Machine-learning estimates for possibly hypothetical materials.

Crystal & Symmetry & System & Method & Remark & Result \\
\hline
Tm$_3$AgSiS$_7$ & #173 & - & ML-r²SCAN & - & electron effective mass including polaronic renormalisation 1.2 m_e \\
K3Ca2Hg3SBr11 & C2/c & - & ML-r²SCAN+rVV10 & - & vibrational free energy F$_{vib}$ at T = 100 K 8 meV/atom \\
CaNi$_4$Zr$_2$ & #139 & - & ML-r²SCAN & - & elastic stiffness constant C$_{44}$ 37 GPa \\
Zr2Ni2Ti & P4/mbm & - & ML-r²SCAN & - & interband ε$_2$ at 0.5 eV 89 \\
CrRuRhGe & #216 & - & ML-r²SCAN & - & estimated E$_g$^SOC 0.0 eV \\
MgCdSe2 & I-42d & - & ML-r²SCAN & - & r2SCAN band gap without spin-orbit coupling 2.1 eV \\
SrAgZn$_2$Mg & #44 & - & ML-r²SCAN & - & interband ε$_2$ at 5 eV 3.0 \\
Al0.875Ga0.125As0.625P0.375/In0.1875Ga0.8125As on GaAs(001) & - & - & ML-HSE06 with spin–orbit coupling & - & estimated E$_g$(Al$_{0.875}$Ga$_{0.125}$As$_{0.625}$P$_{0.375}$) 1.9 eV \\
Ca$_6$Ti$_{21}$BeO$_{49}$ & #2 & 300 K & ML-r²SCAN & - & thermal diffusivity due to phonons 1.1 mm²/s \\
CaEu$_2$Ga & #123 & - & ML-r²SCAN+rVV10 & - & reflectance at 550 nm 56 % \\
SrLa$_6$Ga$_{13}$Ir$_7$ & #107 & - & ML-r²SCAN & - & bare Drude plasma energy 2.3 eV \\
NaTlCuCl$_3$ & #11 & - & ML-r²SCAN+rVV10 & - & estimated E$_g$^SOC 2.1 eV \\
SrTi2V2O6 & P4/mmm & - & ML-r²SCAN+U & - & CIELAB lightness L* 59 \\
Y5IrS4 & I4/m & - & ML-r²SCAN+rVV10 & - & Poisson coefficient 0.26 \\
C$_{18}$H$_{12}$CuIP$_6$S$_2$ & #2 & - & ML-r²SCAN+rVV10 & - & VB1–VB2 splitting 0.06 eV \\
Sr$_2$ZnSiH$_2$ & #194 & - & ML-r²SCAN+rVV10 & - & total magnetic moment per atom 0.00 Bohr magnetons per atom \\
SrHfSe$_3$ & #62 & - & ML-r²SCAN+rVV10 shifted to the HSE06 gap & - & n$_∞$ 2.9 \\
Ba3PdCr2 & P4/mmm & - & ML-r²SCAN & - & figure of merit ρλ along the optimal transport axis 35 ×10⁻¹⁶ Ω m² \\
BaMnPd$_2$Zr$_2$ & #164 & - & ML-r²SCAN & - & hydrostatic bulk modulus 69 GPa \\
Nd$_4$H$_8$BrCl$_3$O$_8$ & #2 & 300 K & ML-r²SCAN+rVV10 & - & median group velocity v$_g$ of the heat carriers 2.3 km s⁻¹ \\
V$_3$W$_9$S$_4$O$_2$ & #162 & - & ML-r²SCAN & - & wavelength at the reflectance minimum 481 nm \\
Ir2Ag2Zn3 & P-1 & - & ML-r²SCAN & - & absorption cross section per unit volume of a small sphere in water from 700 to 1350 nm 4.7 μm²/μm³ \\
Ge$_{31}$As$_{12}$ & #155 & - & ML-r²SCAN shifted to the HSE06 gap & - & n$_∞$ 4.0 \\
Ba$_3$Zn$_2$Bi$_3$ & #63 & - & ML-r²SCAN+rVV10 & - & interband ε$_2$ at 1.5 eV 11 \\
LaAlN$_2$ & #14 & - & ML-r²SCAN & - & vibrational free energy F$_{vib}$ at T = 100 K 68 meV/atom \\
YCaO$_2$Br & #11 & - & ML-r²SCAN & - & VB1–VB2 splitting 0.06 eV \\
Sc$_2$Ni$_2$Sn & #47 & - & ML-r²SCAN & - & reflectance at 550 nm 52 % \\
LaBiGeO6 & P312 & - & ML-r²SCAN with spin–orbit coupling & - & spin-splitting coefficient α for conduction electrons 0.054 eV Å \\
Li$_6$Ni$_2$RhN$_3$ & #148 & - & ML-r²SCAN & - & spontaneous magnetization 0.01 T \\
Li4SrP2 & R-3m & Na on Li's site, in the growth that favours it most & ML-r²SCAN with HSE06 band edges & further charges may be stable & defect formation energy of the 0 charge state for E$_F$ at the valence band edge 0.3 eV \\
CaMg$_5$Zn$_6$ & #10 & - & ML-r²SCAN & - & absorptive part ε$_2$ of the interband dielectric function averaged from 800 to 2500 nm 68 \\
KMgPF6 & Pnma & - & ML-r²SCAN+U & - & estimated lowest direct bandgap 5.4 eV \\